Task: estimate the ML-r2SCAN result for ScTi₂Mn [P4/nmm].
Answer: shear modulus 42.2 GPa

Q: What does ML-r2SCAN+rVV10 give for 1L SnSe on a Sb(01-12) electrode?
A: The unrelaxed work of separation is 0.46 J/m².

Task: estimate the ML-DD-RSH-CAM result for a magnesium atom occupying a gallium lattice site (MgGa) in ordered Ga₀.₅Al₀.₅N [P3m1] (remark: further charges may be stable).
Answer: transition level above valence band (0/-1) 1.00 eV

Task: estimate the ML-r2SCAN result for a (321)-oriented surface of Ba₄Sc₂Te [I-42d].
Answer: surface energy 0.43 J/m2

Task: estimate the ML-r2SCAN+rVV10 result for Li₁₀H₃Cl₆NO [P2₁3].
Answer: mean electron mass 0.68 m_e

Task: estimate the ML-HSE06 result for a (010)-oriented surface of YMnInS₃ [Cmcm] (from the bulk band edges).
Answer: ionization energy 5.30 eV

Task: estimate the ML-r2SCAN on a learned potential's paths result for Ba migration by the vacancy mechanism in Ba2Si7O16 [R-3] (charge: 2, path: the easiest).
Answer: migration barrier 2.03 eV

Task: estimate the ML-r2SCAN result for a dilute solid solution of antimony in face-centered cubic Pd.
Answer: heat of solution from its element -1.73 eV